Machine-learning estimates, not calculations

Within surrogate r2SCAN+rVV10, Fm-3m Yb(110) on I4/mmm Sr2TiO4(001) (remark: this method failed a lab check: work of separation) is found to have a work of separation W_sep of 0.94 J/m^2.

the tetragonal GeO2(110)/TiO2(100) (P42/mnm) interface was studied in surrogate r2SCAN+rVV10, where its work of separation W_sep equals 0.5 J/m^2.

the face-centered cubic Au(111)/α-Ga(100) interface was studied in surrogate r2SCAN+rVV10, where its work of separation W_sep equals 1.92 J/m^2.

Within surrogate r2SCAN+rVV10, Zr(0001) in contact with MgAl2O4(001) (remark: this method failed a lab check: a work of adhesion's change between two substrates) is found to have a work of separation W_sep of 1.39 J/m^2.